Estimated by a model fitted to DFT

We ran surrogate HSE06 on interstitial Cl next to interstitial Cr in diamond cubic Si (Fd-3m) (remark: shallow levels aren't counted) and found that its donor level (1+/0) above E_v is 0.99 eV.

When the As-Cu pair (As_O–Cu_In) in bixbyite In2O3 (Ia-3) is calculated with ML-predicted HSE06, the complex binding energy for As_O^{5+} + Cu_In^{0} -> (As_O–Cu_In)^{5+} (energy released on pairing) is 3.34 eV.

We ran ML-predicted HSE06 on a vacancy of Hf next to interstitial N in monoclinic HfO2 (P21/c) and found that its complex binding energy for V_Hf^{1-} + N_i^{2+} -> (V_Hf–N_i)^{1+} (energy released on pairing) is 4.51 eV.

When the Cr-N pair (Cr_i–N_i) in 4H-SiC is calculated with ML-estimated HSE06, the complex binding energy for Fermi level at the valence band maximum (energy released on pairing) is 0.59 eV.